# Predictions of a model fitted to DFT for known or invented materials

[ML-r²SCAN+rVV10] orthorhombic LaYO3(001) grown on α-CdP2(100) (remark: this method failed a lab check): work of separation = 0.95 J/m²
[ML-r²SCAN+rVV10] hexagonal Mg(0001) grown on tetragonal Cu2CdSnS4(103), lattice match 3 (remark: this method failed a lab check): work of separation = 1.41 J/m²
[ML-r²SCAN+rVV10] tetragonal ThOS(001) grown on tetragonal AlInP2(112) [zincblende (110)], lattice match 3 (remark: this method failed a lab check): work of separation = 0.69 J/m²
[ML-r²SCAN+rVV10] matlockite-type PbBrF(001) grown on cubic CaO(100), lattice match 2 (remark: this method failed a lab check): work of separation = 0.29 J/m²
[ML-r²SCAN+rVV10] hexagonal AlB2(0001) grown on orthorhombic SrCaSn(001) (remark: this method failed a lab check): work of separation = 1.95 J/m²
[ML-r²SCAN+rVV10] 1T'-MoTe2(001) grown on cubic ZnS(100) (remark: this method failed a lab check): work of separation = 0.33 J/m²
[ML-r²SCAN+rVV10] bcc Li(111) grown on orthorhombic PtSi(011) (remark: this method failed a lab check): work of separation = 2.50 J/m²
[ML-r²SCAN+rVV10] Pnna GeAsSe(001) on P-4m2 Si3Ge(110) [diamond structure (100)] (remark: this method failed a lab check): work of separation = 0.88 J/m²
[ML-r²SCAN+rVV10] tetragonal BiOCl(001) grown on cubic BeSe(110) (remark: this method failed a lab check): work of separation = 0.18 J/m²
[ML-r²SCAN+rVV10] Fm-3m Al(111) on Pbam PbZrO3(100) (remark: this method failed a lab check): work of separation = 0.76 J/m²
[ML-r²SCAN+rVV10] Im-3m Ta(110) on Im-3 IrP3(110) (remark: this method failed a lab check): work of separation = 4.05 J/m²
[ML-r²SCAN+rVV10] cubic Rb2SnCl6(111) grown on cubic GeSe(111) (remark: this method failed a lab check): work of separation = 0.24 J/m²
[ML-r²SCAN+rVV10] hexagonal Ti2AlC(0001) grown on rhombohedral GeSb2Te4(0001) (remark: this method failed a lab check): work of separation = 2.47 J/m²
[ML-r²SCAN+rVV10] cubic PrN(100) grown on hexagonal WSe2(0001) (remark: this method failed a lab check): work of separation = 0.54 J/m²
[ML-r²SCAN+rVV10] fcc Cu(110) grown on monoclinic Y2SiO5(10-1) (remark: this method failed a lab check): work of separation = 1.07 J/m²
[ML-r²SCAN+rVV10] Fm-3m Pt(100) on P63mc BeO(10-10) (remark: this method failed a lab check): work of separation = 1.12 J/m²